Formula  Space group  Case  Method  Remark  Result
P63/mmc Zr(0001) on R-3m Ti8C5(0001)  -  -  ML-r2SCAN+rVV10  this method failed a lab check  work of separation 4.38 J m⁻²
Zn4YGe3  P4/mmm, #123  (102) surface  ML-r2SCAN  -  work function Φ 4.20 eV
ordered Cd0.125Mg0.875Se  F-43m, #216  point defect In_Cd, defect formation energy minimized over growth conditions  ML-r2SCAN with HSE06 band edges  further charges may be stable  ΔHf (EF = E_VBM + Eg/2) -0.24 eV
GaAs–CdxMg1−xS (x = 0.1875) heterointerface, (001) orientation, at the in-plane lattice constant of GaAs  -  -  ML-HSE06 + SOC  this method failed a lab check  conduction band lineup (Cd0.1875Mg0.8125S measured from GaAs) 0.25 eV
KSi3P2  C2/m  -  ML-r2SCAN+rVV10  -  hole mass 0.72 mₑ
fluorite-structured CeO2(111) with a Nb(110) overlayer  -  -  ML-r2SCAN+rVV10 with HSE06 band edges  -  electron injection barrier 0.67 eV
Ga5Pd3Ba2  Ibam, #72  -  ML-r2SCAN  -  formation energy -0.66 eV/atom
GaNi2Se3  P-3m1, #164  -  ML-HSE06  -  predicted VBM–CBM gap 0.00 eV
(Ba,Ca)Ox-inserted amorphous SiO2/HfO2 (inserted cations: 50% Ba, 50% Ca)  -  -  ML-r2SCAN  a learned potential made the glass; this method failed a lab check; the HfO2 is largely crystalline  change in threshold voltage -1.181 V
MgAs  P4/mmm, #123  (100) surface  ML-r2SCAN  -  work function Φ 4.39 eV
Y6NbScSr2  P-1, #2  (01-1) surface  ML-r2SCAN  -  surface formation energy 0.80 J m⁻²
Hf2Ag  I4/mmm  -  an ML model of the bands' velocities (r2SCAN, with PBEsol's spin-orbit correction)  -  plasma energy ħω_p (r2SCAN) 3.62 eV
Tl2KBSe3  P2_1/m, #11  point defect P_Se, defect formation energy minimized over growth conditions  ML-r2SCAN+rVV10 with HSE06 band edges  further charges may be stable  ΔHf (EF = E_VBM + Eg/2) 1.36 eV
LaAlxSc1−xO3 (x = 0.75)–KTaxNb1−xO3 (x = 0.5) heterointerface, (001) orientation, at the in-plane lattice constant of PbZrO3  -  -  an ML model of a dielectric-dependent hybrid + SOC  this method failed a lab check  conduction band lineup (KTa0.5Nb0.5O3 measured from LaAl0.75Sc0.25O3) -2.48 eV
NiPb–a-HfO2 interface  -  -  ML-r2SCAN  a learned potential made the glass; this method failed a lab check  effective metal work function 4.20 eV
As–Sb–Se–S glass (14 at.% As, 14 at.% Sb, 19 at.% Se and 53 at.% S)  -  -  ML-r2SCAN with HSE06's shift  a learned potential made the glass; this method failed a lab check  predicted Tauc gap 1.70 eV